Approximate values: calculated results with some random noise added.

Density functional theory with approximate r²SCAN puts the migration barrier along [0 1 0] for Ag hopping between interstitial positions in gallium oxide (Ga₂O₃) (C2/m, no. 12, β-phase, charge state +1) at 0.15 eV.
Next is N migration by the vacancy mechanism in ZrSiO4 (I41/amd, zircon-type, on O's site, paired with a vacancy of O, charge -1) (remark: At the highest saddle the closed shell isn't the lowest electronic state), where approximate r²SCAN puts the migration barrier for 3D diffusion at about 3.94 eV.
Using approximate r²SCAN, we find that the migration barrier for 3D diffusion for Ti hopping between interstitial positions in magnesium oxide (MgO) (Fm3̄m, no. 225, rock-salt, charge state +2, unpaired electrons: 2) (remark: In r2SCAN a form with the displaced host atom further from the guest, or the host further rearranged, lies up to 0.2 eV below the lowest compact form) is 0.98 eV.
With the approximate HSE06 functional, the migration energy barrier E_m parallel to the (0 0 1) plane for As migration by the interstitial mechanism in SnO (P4/nmm, tetragonal, charge -1) works out to 1.44 eV.
The entry for As hopping between interstitial positions in hafnium silicate (HfSiO₄) (I4₁/amd, no. 141, zircon-type, charge state +3) records the approximate r²SCAN migration barrier for 3D diffusion as 1.14 eV.
